Estimates for ideal, clean interfaces

compound & functional & work of separation [J/m²] \\
\hline
I41/amd LuPO4(110) on P42/mnm SnO2(101) & ML-r2SCAN+rVV10 & 1 \\